Properties predicted by machine learning for real and hypothetical materials (not calculations):

tetragonal BiP2Sr5 (I4/mcm, tetragonal) / ML-DFT-r2SCAN / B_0 36.1 GPa
monoclinic Cu2O5Sn(210) slab (P2, monoclinic) / an ML model of the study of adsorption in HSE06 (starting from r2SCAN's structures) / adsorption energy E_ads of H at the HSE06 level -2.65 eV